Estimated by a model fitted to DFT

estimated HSE06 gives the nearest-neighbour pair of a single Ti atom replacing In and N on the O sublattice in bixbyite In2O3 [Ia-3] (remark: shallow levels aren't counted) a +3/+2 thermodynamic level (from VBM) of 1.17 eV. estimated HSE06 gives a single Li interstitial directly beside the As_Si substitutional defect in diamond cubic Si (remark: shallow levels aren't counted) a E(+2/0) − E_VBM of 0.89 eV. ML-HSE06 gives a nearest-neighbor pair of a Ge vacancy and In substituting for Ge in quartz-type GeO2 (remark: shallow levels aren't counted) a -2/-3 level relative to the VBM of 4.54 eV. surrogate HSE06 predicts that the nearest-neighbour pair of the Ni-on-Y substitution and N at a site normally held by O in bixbyite Y2O3 (remark: shallow levels aren't counted) has a +3/+2 ionization level above the VBM of 1.31 eV.